Surrogate-model predictions

{"formula": "I4mm BaSrTi2O6(110) [perovskite (100)] on Fm-3m RbF(100)", "xc": "ML-predicted r2SCAN+rVV10", "ideal work of separation [J/m²]": 1.7}
{"formula": "ThIr5(11-21) on GaO2H(100)", "xc": "ML-predicted r2SCAN+rVV10", "remark": "this method failed a lab check: work of separation", "ideal work of separation [J/m²]": 1.13}
{"formula": "Cu3Au(110) on ErMg(111)", "xc": "ML-predicted r2SCAN+rVV10", "ideal work of separation [J/m²]": 3.2}
{"formula": "Pnma MoGe2(101) on P63/mmc Ti(0001)", "xc": "ML-predicted r2SCAN+rVV10", "ideal work of separation [J/m²]": 4.31}
{"formula": "Au(111) on CoSi2(110) (fluorite structure)", "xc": "ML-predicted r2SCAN+rVV10", "remark": "this method has passed no lab check, and failed one on pairs that react", "ideal work of separation [J/m²]": 2.52}
{"formula": "AlB2(0001) on Ga(001)", "xc": "ML-predicted r2SCAN+rVV10", "ideal work of separation [J/m²]": 1.43}
{"formula": "LaPd3(100) on HfW2(100)", "xc": "ML-predicted r2SCAN+rVV10", "ideal work of separation [J/m²]": 4.73}
{"formula": "Sr2NBr(10-14) on CsAu(110)", "xc": "ML-predicted r2SCAN+rVV10", "ideal work of separation [J/m²]": 0.47}
{"formula": "W(110) on CaWO4(112) (scheelite structure)", "xc": "ML-predicted r2SCAN+rVV10", "remark": "this method failed a lab check: a work of adhesion's change between two substrates", "ideal work of separation [J/m²]": 1.21}
{"formula": "Im-3m K(110) on Cmcm SrSn(010)", "xc": "ML-predicted r2SCAN+rVV10", "ideal work of separation [J/m²]": 0.31}
{"formula": "RuAl(110) on Ti(10-10)", "xc": "ML-predicted r2SCAN+rVV10", "ideal work of separation [J/m²]": 4.79}
{"formula": "Ta3Al2C(100) on Pt2Ge3(201)", "xc": "ML-predicted r2SCAN+rVV10", "ideal work of separation [J/m²]": 3.35}
{"formula": "NiMnSb(100) on KDyS2(10-14)", "xc": "ML-predicted r2SCAN+rVV10", "remark": "this method failed a lab check: work of separation", "ideal work of separation [J/m²]": 1.66}
{"formula": "Fm-3m Ir2P(111) on Pnma YF3(101)", "xc": "ML-predicted r2SCAN+rVV10", "remark": "this method failed a lab check: work of separation", "ideal work of separation [J/m²]": 0.37}
{"formula": "ZrTe(10-10) on NdGa2(10-11)", "xc": "ML-predicted r2SCAN+rVV10", "ideal work of separation [J/m²]": 1.05}
{"formula": "Cmcm AgCuS(010) on F-43m Li2AgSb(110)", "xc": "ML-predicted r2SCAN+rVV10", "ideal work of separation [J/m²]": 1.08}
{"formula": "FePt(101) on Pt(110)", "xc": "ML-predicted r2SCAN+rVV10", "ideal work of separation [J/m²]": 3.75}
{"formula": "Pm-3m TmIn3(100) on Fm-3m Ag(111)", "xc": "ML-predicted r2SCAN+rVV10", "ideal work of separation [J/m²]": 1.89}
{"formula": "Pm-3m HoTl(111) on R-3 ZnTiO3(0001)", "xc": "ML-predicted r2SCAN+rVV10", "remark": "this method failed a lab check: work of separation", "ideal work of separation [J/m²]": 2.69}
{"formula": "MoSi2(101) on NdSe(100)", "xc": "ML-predicted r2SCAN+rVV10", "ideal work of separation [J/m²]": 1.96}
{"formula": "Cu(001) in contact with Ti-terminated Ti3AlC2(0001)", "xc": "ML-predicted r2SCAN+rVV10", "remark": "this method has passed no lab check, and failed one on pairs that react", "ideal work of separation [J/m²]": 4.26}
{"formula": "NbB2(10-11) on AuZn(110)", "xc": "ML-predicted r2SCAN+rVV10", "ideal work of separation [J/m²]": 2.44}
{"formula": "Cu(111) on GaSb(111)A", "xc": "ML-predicted r2SCAN+rVV10", "remark": "this method failed a lab check: work of separation", "ideal work of separation [J/m²]": 1.67}
{"formula": "AcH2(110) on Ba4Ta2O9(0001)", "xc": "ML-predicted r2SCAN+rVV10", "remark": "this method failed a lab check: work of separation", "ideal work of separation [J/m²]": 0.93}
{"formula": "P6/mmm MgB2(10-10) on Fm-3m KCl(100)", "xc": "ML-predicted r2SCAN+rVV10", "remark": "this method failed a lab check: work of separation", "ideal work of separation [J/m²]": 0.52}
{"formula": "R-3m HgIn(10-14) on P6/mmm YB2(10-11)", "xc": "ML-predicted r2SCAN+rVV10", "ideal work of separation [J/m²]": 1.83}
{"formula": "Cu(100) on NbRuSb(110)", "xc": "ML-predicted r2SCAN+rVV10", "remark": "this method failed a lab check: work of separation", "ideal work of separation [J/m²]": 3.05}
{"formula": "K2S3(100) on ScNbO4(110)", "xc": "ML-predicted r2SCAN+rVV10", "ideal work of separation [J/m²]": 0.57}
{"formula": "Co2FeAl(111) on Ca3BN3(110)", "xc": "ML-predicted r2SCAN+rVV10", "remark": "this method failed a lab check: work of separation", "ideal work of separation [J/m²]": 2.34}
{"formula": "Im-3m Fe(111) on Cmcm YGe(010)", "xc": "ML-predicted r2SCAN+rVV10", "ideal work of separation [J/m²]": 2.9}
{"formula": "TiRu(111) on Ta2Si(112)", "xc": "ML-predicted r2SCAN+rVV10", "ideal work of separation [J/m²]": 4.43}
{"formula": "SrSn(001) on NiB(110)", "xc": "ML-predicted r2SCAN+rVV10", "ideal work of separation [J/m²]": 1.86}